Machine-learning estimates, not calculations

## hexagonal Tc(0001) on hexagonal NiSb(10-11)
estimated r2SCAN+rVV10 results
work of separation: 3.12 J/m²

## caesium chloride-type RuSi(110) covered by Tl(0001)
estimated r2SCAN+rVV10 results
remark: this method has passed no lab check, and failed one on pairs that react
work of separation: 1.44 J/m²

## Fm-3m Pd(111) on P21/m HfSe3(001)
estimated r2SCAN+rVV10 results
remark: this method failed a lab check: work of separation
work of separation: 1.48 J/m²

## cubic CsF(100) on rhombohedral KYS2(10-14)
estimated r2SCAN+rVV10 results
work of separation: 0.69 J/m²

## α-MoGe2(001) on half-Heusler YPtSb(110)
estimated r2SCAN+rVV10 results
remark: this method failed a lab check: work of separation
work of separation: 2.35 J/m²

## cubic TiW(100) [bcc (100)] on tetragonal Mo5Si3(110)
estimated r2SCAN+rVV10 results
work of separation: 4.37 J/m²

## rhombohedral PdCoO2(0001) on monoclinic MoO2(10-1)
estimated r2SCAN+rVV10 results
work of separation: 2.67 J/m²

## cubic AlAs(110) on orthorhombic Ca3SiO(100)
estimated r2SCAN+rVV10 results
work of separation: 1.28 J/m²

## tetragonal Ti5Se4(110) on α-SrBr2(100)
estimated r2SCAN+rVV10 results
remark: this method failed a lab check: work of separation
work of separation: 0.54 J/m²

## cubic AlAs(100) on tetragonal Th2N2Te(102)
estimated r2SCAN+rVV10 results
work of separation: 1.33 J/m²

## tetragonal Ti3Ge(101) on orthorhombic FeP2(001)
estimated r2SCAN+rVV10 results
remark: this method failed a lab check: work of separation
work of separation: 4.42 J/m²

## NaTl-type LiGa(110) on rhombohedral RbHoSe2(10-14)
estimated r2SCAN+rVV10 results
remark: this method failed a lab check: work of separation
work of separation: 0.71 J/m²